Machine-learning estimates, not calculations

crystal, functional, remark, work of separation [J/m²]
hexagonal ScB2(10-11)/orthorhombic W2C(101), ML-r²SCAN+rVV10, -, 4
trigonal Ag2F(10-10)/tetragonal MgSiAs2(101), ML-r²SCAN+rVV10, this method failed a lab check: work of separation, 1.8
fcc Au(100)/pyrochlore Ca2Ta2O7(100), ML-r²SCAN+rVV10, this method failed a lab check: work of separation, 0.7
NaTl-type LiGa(111)/cubic HfRu(110), ML-r²SCAN+rVV10, -, 2.2
tetragonal Zr2Ni(101)/C15 YNi2(100), ML-r²SCAN+rVV10, -, 3.6
tetragonal HfH2(101)/TiO2(110) (P42/mnm), ML-r²SCAN+rVV10, this method failed a lab check: work of separation, 1.7
cubic YPd3(100)/cubic SrO(100), ML-r²SCAN+rVV10, this method failed a lab check: work of separation, 1
cubic TaN(100)/hcp Tl(0001), ML-r²SCAN+rVV10, -, 1
Fd-3m Mg2GeO4(110) on R-3m Ba3Nb2O8(01-12), ML-r²SCAN+rVV10, -, 1.9
hexagonal Mg(10-10)/bcc V(100), ML-r²SCAN+rVV10, -, 2.3
AlB2-type YSi2(10-11)/cubic LaMg2(111), ML-r²SCAN+rVV10, -, 2
Pm-3m LaAlO3(110) on P21/m ZrSe3(001), ML-r²SCAN+rVV10, -, 0.5